Rough figures, taken from calculations and perturbed at random

* HfO2 (Pca21), La on Hf's site next to interstitial H: approximate HSE association energy for E_F = E_v + E_g/2 (energy cost of separating the pair) 0.11 eV
* α-aluminum(III) oxide, hafnium–chlorine defect pair (Hf_Al–Cl_O): approximate HSE (remark: the host may rearrange around Cl_O–Hf_Al(-2); the host may rearrange around Cl_O(-1)) association energy for Cl_O^{-} + Hf_Al^{-} -> (Cl_O-Hf_Al)^{2-} (energy cost of separating the pair) 1.79 eV
* wurtzite gallium mononitride, zinc–magnesium defect pair (Zn_Ga–Mg_Ga): approximate HSE association energy for Mg_Ga^{-} + Zn_Ga^{0} -> (Mg_Ga-Zn_Ga)^{-} (energy cost of separating the pair) 0 eV
* 4H-carborundum (P63mc, #186), phosphorus–nitrogen defect pair (P_C–N_C): approximate HSE association energy for N_C^{+} + P_C^{+} -> (N_C-P_C)^{2+} (energy cost of separating the pair) -0.47 eV